Machine-learning estimates, not calculations

{"compound": "I4/mmm Mn2Au(001) on P4132 Ta3Al2C(100)", "method": "surrogate r2SCAN+rVV10", "work of separation [J/m²]": 3.96}